Task: estimate the ML-r2SCANh result for orthorhombic Ga2SiN3 in Pmc2_1 (remark: without LO-TO splitting).
Answer: highest-frequency Γ mode without LO–TO splitting 907 cm⁻¹

Q: What does ML-r2SCAN give for rhombohedral Ba3SrMg8 in R3c?
A: The bulk modulus K is 22 GPa.

Task: estimate the ML-RPBE result for a tetragonal Mn3Ir4(103) slab in I4/mmm.
Answer: adsorption energy of CO calculated with the RPBE functional -1.8 eV

Task: estimate the ML-r2SCAN+U result for cubic Sr2ErSbO6 in Fm-3m.
Answer: CBM effective mass 0.4 mₑ

Q: What does ML-HSE06, on the structure from r2SCAN+U give for cubic Na3Li3Fe3(AsO4)4 in I2_13?
A: The clamped-ion dielectric permittivity ε(∞) is 2.9.

Q: What does ML-r2SCAN give for orthorhombic MoNi2Ir in Pnma?
A: The r2SCAN plasma frequency is 3.2 eV.

Q: What does ML-r2SCAN give for a dilute Ta solute in Al in Fm-3m?
A: The enthalpy of dissolution of the solute from its elemental form is -0.7 eV.

Task: estimate the ML-r2SCAN result for a cubic GaP(311) slab in F-43m.
Answer: E_surf 1.2 J m⁻²

Q: What does ML-RPBE give for the (10-11) surface of Bi4S in R-3m?
A: The RPBE ΔE_ads(*H) is 0.3 eV.

Q: What does ML-HSE06 give for CsRbCdSiTe4 in C2/c?
A: The estimated bandgap energy is 2.1 eV.

Task: estimate the ML-r2SCAN result for a dilute P solute in hexagonal Hf in P6_3/mmc.
Answer: enthalpy of dissolution of the solute from its elemental form -0.8 eV

Q: What does ML-HSE06 give for monoclinic Rb4Ag2TiWS8 in C2?
A: The formation enthalpy is -1.0 eV per atom.